Machine-learning estimates, not calculations

| Compound | Symmetry | System | Method | Remark | Result |
|---|---|---|---|---|---|
| hexagonal lanthanum oxide | - | substitutional Br impurity at the O site complexed with H at an interstitial site | ML-predicted HSE06 | - | association energy (> 0 is attractive) for Br_{O}^+1 + H_{i}^-1 → (Br_{O}-H_{i})^0 0.39 eV |
| zinc telluride | - | vacancy-assisted diffusion of substitutional Zr on Zn sites, neutral charge state | ML-estimated HSE06 | - | migration barrier 1.47 eV |
| 4H-silicon carbide | - | substitutional Bi impurity at the C site complexed with a substitutional Re impurity at the Si site | ML-estimated HSE06 | - | association energy (> 0 is attractive) for Bi_{C}^-1 + Re_{Si}^0 → (Bi_{C}-Re_{Si})^-1 1.63 eV |
| cubic yttrium oxide | - | substitutional C impurity at the O site complexed with a vacancy on the O sublattice | ML-predicted HSE06 | - | association energy (> 0 is attractive) for C_{O}^+6 + V_{O}^+2 → (C_{O}-V_{O})^+8 -2.97 eV |
| gallium oxide | C2/m, no. 12 | migration of the Ge interstitial, β-phase, neutral charge state | surrogate r2SCAN | - | migration barrier 0.52 eV |
| molybdenite (molybdenum disulfide) | P63/mmc, no. 194 | substitutional Hf impurity at the Mo site complexed with a substitutional Sn impurity at the Mo site | ML-estimated HSE06 | - | association energy (> 0 is attractive) for Fermi energy at the valence band edge 0.17 eV |
| cubic ceria | - | antisite Ce on the O sublattice complexed with Li at an interstitial site | estimated HSE06 | shallow levels aren't counted | transition level (+4/+2) above E_v 2.67 eV |
| corundum (alumina) | - | substitutional Ga impurity at the Al site complexed with a substitutional Li impurity at the Al site | estimated HSE06 | - | association energy (> 0 is attractive) for neutral pair from neutral constituents 0.09 eV |
| gallium arsenide | - | antisite Ga on the As sublattice complexed with a substitutional K impurity at the Ga site | ML-HSE06 | shallow levels aren't counted | acceptor level (0/-1) above E_v 0.61 eV |
| HZO | Pc, no. 7 | substitutional Re impurity at the Zr site complexed with a substitutional Sc impurity at the Hf site, alloy in an ordered configuration | estimated HSE06 | - | association energy (> 0 is attractive) for Re_{Zr}^0 + Sc_{Hf}^-1 → (Re_{Zr}-Sc_{Hf})^-1 0.07 eV |
| quartz (silica) | P3221, no. 154 | substitutional Al impurity at the Si site complexed with vanadium at an interstitial site | surrogate HSE06 | shallow levels aren't counted | acceptor level (0/-1) above E_v 6.61 eV |
| anatase (titanium dioxide) | - | Cu at an interstitial site complexed with Ni at an interstitial site | surrogate HSE06 | shallow levels aren't counted | transition level (+5/+4) above E_v 0.45 eV |